These notes report only estimates from a machine-learned model of what the named methods would give, not calculations or measurements. Some random noise has been added.

The estimated r2SCAN interfacial dopant segregation energy for the Zr interstitial at the Hf/Ge(110) interface (remark: an idealized interface) is -3.0 eV.
The interfacial dopant segregation energy obtained with estimated r2SCAN for the HfGa3/Si(110) interface with Sn on the Si sublattice (remark: an idealized interface) is about -0.3 eV.
With estimated r2SCAN, the segregation energy (best interface site versus semiconductor bulk, negative values favour pile-up) for one Ru atom in an interstitial position at an interface site in the Yb/Si(001) stack (remark: an idealized interface) is about -1.99 eV.
The segregation energy (energy change on moving the dopant from inside the semiconductor to its most stable interface site) that estimated r2SCAN assigns to a single Fe interstitial placed at the YC2-on-Si(110) interface (remark: an idealized interface) is -1.87 eV.
Based on estimated r2SCAN, the segregation energy (dopant energy at the best interface site minus that inside the semiconductor) for an interstitial Cu atom at the plane of contact between NbB and Si(001) (remark: an idealized interface) is estimated at -1.3 eV.
For the segregation energy (final minus initial energy as the dopant leaves the semiconductor interior for the best interface site) for the Cl interstitial at the boundary between Si(001) and a film of HfZn2 (remark: an idealized interface), the estimated r2SCAN value is about -1.53 eV.
The table lists the estimated r2SCAN solute segregation energy (energy with the dopant at its preferred interface site less that with it in the semiconductor) for one Zr atom in an interstitial position at the plane of contact between Nb3In and Si(111) (remark: an idealized interface) as -2.8 eV.
The predicted segregation energy (best interface site versus semiconductor bulk, negative values favour pile-up) for interstitial Mn sitting between the NbGe2 (CrSi2 type) film and the Si(110) surface (remark: an idealized interface), using estimated r2SCAN, is -2.03 eV.
For an extra Mn atom between lattice sites at the boundary between SiGe(001) and a film of NiSi2 (remark: an idealized interface), the solute segregation energy (energy with the dopant at its preferred interface site less that with it in the semiconductor) at the estimated r2SCAN level of theory is -3.51 eV.
The estimated r2SCAN data give the segregation energy (dopant energy at the best interface site minus that inside the semiconductor) for one C atom in an interstitial position at the interface between Tl and SiGe(110) (remark: an idealized interface) as -1.4 eV.
